Surrogate-model predictions

* P4/mbm Nb3Si2(100) on P21212 Pd7Se4(010): estimated r²SCAN+rVV10 work per unit area to separate the interface into two free surfaces 3.72 J m-2
* Ce(001) on LaScO3(001) (orthorhombic perovskite structure): estimated r²SCAN+rVV10 (remark: this method failed a lab check: a work of adhesion's change between two substrates) reversible work per unit area to separate the interface into two free surfaces 1.71 J m-2
* Ta-terminated ε-Fe2N-type Ta2N(10−11) with a Co(0001) overlayer: estimated r²SCAN+rVV10 (remark: this method has passed no lab check, and failed one on pairs that react) reversible work per unit area to separate the interface into two free surfaces 4.65 J m-2
* Cu(100) (Fm-3m) grown on BiVO4(010) (C2/c): estimated r²SCAN+rVV10 (remark: this method failed a lab check: work of separation) work per unit area to separate the interface into two free surfaces 1.23 J m-2